Note: every value here is a machine-learned estimate of the named method's result; none was calculated or measured. Some random noise has been added.

This section concerns an interface holding 5.3 atoms/nm² of Al between Sb(0001) and RuB2(110) (ruthenium diboride structure) (remark: this method has passed no lab check, and failed one on pairs that react), whose work of separation (relaxed separated slabs minus the joined interface, per unit area, with the impurity on its preferred side) in surrogate r2SCAN+rVV10 is about 1.2 J/m².
Checked the surrogate r2SCAN+rVV10 relaxed film-substrate work of separation for Cr(110) on α-cristobalite-type SiO2(101) with an amount of N equivalent to 1/3 ML where the two meet (remark: this method failed a lab check: a work of adhesion's change between two substrates) and got 0.4 J/m2.
When the K(110)/rock salt-type TaN(110) junction incorporating 0.83 ML of Zr (remark: this method has passed no lab check, and failed one on pairs that react) is treated with surrogate r2SCAN+rVV10, the relaxed work of separation (impurity left on the energetically preferred surface) is about 0.9 J/m².
If surrogate r2SCAN is used for RuAl(110) bonded to YOF(0001) (rhombohedral oxyfluoride structure) with N at a dose of 6.0e14 cm^-2 in between (remark: not checked against measurements), the resulting relaxed work of separation (cost per unit area of detaching the film, with the impurity on the more favourable face) is 0.45 J/m2.
For reference, the surrogate r2SCAN separation energy per unit area (after relaxation, impurity kept on the side that minimizes the energy) for SiO2(100) (rutile structure) coated with Zn(0001), with S impurities at 3.6e14 cm⁻² at the boundary (remark: not checked against measurements) is about 0.0 J/m2.
This section concerns the Ni(111)/polar orthorhombic hafnia-type ZrO2(100) junction incorporating 10.4 atoms/nm² of S (remark: this method failed a lab check: a work of adhesion's change between two substrates), whose relaxed adhesion energy (work per area to split the interface, minimized over which surface keeps the impurity) in surrogate r2SCAN+rVV10 is about 0.5 J/m².
If surrogate r2SCAN+rVV10 is used for the Au(111)/WB(112) (α-MoB structure) interface after the addition of S at 1/4 monolayer coverage (remark: this method has passed no lab check, and failed one on pairs that react), the resulting impurity-modified work of separation is about 0.9 J/m2.
[surrogate r2SCAN] The work of separation (relaxed, with the impurity staying on whichever surface gives the lower energy) for rock salt-type TiN(110) coated with Pd(111), with 9.1 H atoms per square nanometre at the boundary (remark: not checked against measurements) is about 2.04 J/m2.
Our surrogate r2SCAN estimate of the film-substrate work of separation (including relaxation, with the impurity remaining on the surface where it is more stable) for an interface holding a sheet density of 3.6e14 Cl atoms per cm² between Cd(0001) and anti-rutile-type Ti2N(110) (remark: not checked against measurements) is 0.5 J/m².
This section concerns the La(111)/anti-rutile-type Ti2N(101) interface after the addition of an amount of S equivalent to 1.33 ML (remark: not checked against measurements), whose work of separation after relaxation in surrogate r2SCAN is 1.4 J/m².
With surrogate r2SCAN+rVV10, the work of separation (relaxed, with the impurity staying on whichever surface gives the lower energy) for YOF(0001) (rhombohedral oxyfluoride structure) covered first with H at an areal density of 6.9 nm^-2 and then with Al3Sc(111) (remark: this method failed a lab check: a work of adhesion's change between two substrates) is 0.31 J/m2.
